Estimates, from a fitted model

ML-estimated elastic stiffness c_11 [GPa]:
YOBr: 141
NaTeIO3: 55
F2: 6.3
Al0.15Ti0.85C0.91: 478
P0.6As0.4I3: 17.2
Na3Ga3P4S16: 48.7
Ta0.9Mo0.1: 292
ordered K0.5Cs0.5Cl: 37.9
MoTiPt: 365
Tb2Zr2O7: 311
Tm2Ti3Hg: 131
cubic CaRh2O3.3S0.7 (Fd-3m, #227): 239
FeBi2O4: 83
AlS: 125
Ag0.9Au0.1: 138
V0.47Cr0.53: 327